a-SiLaScON (31.6 at.% Si, 4.1 at.% La, 1.9 at.% Sc, 42.4 at.% O and 19.9 at.% N); an ML model of a learned potential; specific mass: 3.12 g/cm³
Rh3InGd2O9 (Fddd); ML-r2SCAN and HSE06; high-frequency dielectric constant: 5.97